Machine-learning estimates for known or invented materials (not first-principles results)

amorphous Co75Bi25 oxide by ML-r2SCAN+rVV10 (remark: a learned potential made the glass) → tensile modulus 74 GPa
non-crystalline Fe₀.₇₉P₀.₁₉C₀.₀₂ by ML-r²SCAN (remark: a learned potential made the glass; the modulus is about 15% above a fully relaxed glass's) → tensile modulus 148 GPa
amorphous Al87Cr7Co6 oxide by ML-r2SCAN+rVV10 (remark: a learned potential made the glass) → tensile modulus 156 GPa
Si₀.₆₈Al₀.₃B₀.₀₂O₁.₈₄ glass by ML-r2SCAN+rVV10 (remark: a learned potential made the glass) → tensile modulus 75 GPa
non-crystalline Co₀.₅₂Fe₀.₃₄B₀.₁₄ by ML-r²SCAN (remark: a learned potential made the glass; the modulus is about 15% above a fully relaxed glass's) → tensile modulus 167 GPa
non-crystalline Fe₀.₅₇Co₀.₁₇B₀.₁₅Nb₀.₁₁ by ML-r²SCAN (remark: a learned potential made the glass; the modulus is about 15% above a fully relaxed glass's) → tensile modulus 163 GPa
aluminum magnesium oxynitride glass (Al₀.₆₁Mg₀.₃₉O₀.₆₅₃N₀.₄₃₅) by ML-r2SCAN+rVV10 (remark: a learned potential made the glass) → tensile modulus 161 GPa
Mg₀.₄₁Si₀.₂₉B₀.₁₉P₀.₁₁O₁.₅₅ glass by ML-r2SCAN+rVV10 (remark: a learned potential made the glass) → tensile modulus 77 GPa
amorphous Hf54C34Sc12 oxide by ML-r2SCAN+rVV10 (remark: a learned potential made the glass) → tensile modulus 109 GPa
BiAlOx glass (Bi:Al = 77:23) by ML-r2SCAN+rVV10 (remark: a learned potential made the glass) → tensile modulus 50.5 GPa
amorphous Co61Ni28B11 by ML-r²SCAN (remark: a learned potential made the glass; the modulus is about 15% above a fully relaxed glass's) → tensile modulus 149 GPa
Na₀.₄₂Ge₀.₂₆Sb₀.₂₁Si₀.₁₁ glass by ML-r2SCAN+rVV10 (remark: a learned potential made the glass) → tensile modulus 32.7 GPa
amorphous Si44Mg44Al12 oxide by ML-r2SCAN+rVV10 (remark: a learned potential made the glass) → tensile modulus 100 GPa
amorphous In52Sn28Ge20 oxide by ML-r2SCAN+rVV10 (remark: a learned potential made the glass) → tensile modulus 106 GPa
B₀.₄₅K₀.₂₃Ta₀.₁₉Na₀.₁₃O₁.₃₃ glass by ML-r2SCAN+rVV10 (remark: a learned potential made the glass) → tensile modulus 36.9 GPa
Hf₀.₄₆La₀.₄₄Al₀.₁O₁.₇₃ glass by ML-r2SCAN+rVV10 (remark: a learned potential made the glass) → tensile modulus 107 GPa
In₀.₈₆Te₀.₁₄O₁.₅₇ glass by ML-r2SCAN+rVV10 (remark: a learned potential made the glass) → tensile modulus 96 GPa
amorphous Sb67Zn17Hf16 oxide by ML-r2SCAN+rVV10 (remark: a learned potential made the glass) → tensile modulus 99 GPa
Si₀.₇Ti₀.₂B₀.₁O₁.₉₅ glass by ML-r2SCAN+rVV10 (remark: a learned potential made the glass) → tensile modulus 58 GPa
amorphous Ba71Al29 oxide by ML-r2SCAN+rVV10 (remark: a learned potential made the glass) → tensile modulus 48.5 GPa
TaNbOx glass (Ta:Nb = 88:12) by ML-r2SCAN+rVV10 (remark: a learned potential made the glass) → tensile modulus 89 GPa
Sn₀.₇₄Hf₀.₂₁Ga₀.₀₅O₁.₉₈ glass by ML-r2SCAN+rVV10 (remark: a learned potential made the glass) → tensile modulus 133 GPa
amorphous Fe68Ta26Co6 by ML-r²SCAN (remark: a learned potential made the glass; the modulus is about 15% above a fully relaxed glass's) → tensile modulus 154 GPa
amorphous Co30Zr60Ca10 by ML-r²SCAN (remark: a learned potential made the glass; the modulus is about 15% above a fully relaxed glass's) → tensile modulus 61 GPa